Neural-network predictions for materials that may not exist (not first-principles results)

[ML-r2SCAN with HSE06 band edges] VPd2 on Ge(001) (remark: this method failed a lab check): electron injection barrier = 0.6 eV